Approximate values from a learned model for known or invented materials (not first-principles results).

With ML-RPBE, we obtain for the (0001) surface of KCr2Te4 [R-3m] a ΔE_H (RPBE) of 0.46 eV.
With ML-r2SCAN, we obtain for a neutral Cu vacancy in CaY3CuPd3Si4 [Cmcm] (Cu-rich) a defect formation enthalpy ΔH_f of 1.49 eV.